Estimated by a model fitted to DFT

surrogate r²SCAN+rVV10 gives Au(111) on MgTiO3(0001) (remark: this method failed a lab check: work of separation) a work of interfacial separation of 0.81 J m-2.